Estimated by a model fitted to DFT

Fm-3m Fe3Al(111) on P63/mmc Er(0001) was studied in ML-r2SCAN+rVV10, where its ideal work of separation equals 3.33 J m⁻².
Within ML-r2SCAN+rVV10, P-421m BaSe3(100) on Fm-3m Cs2ZrCl6(110) is found to have an ideal work of separation of 0.2 J m⁻².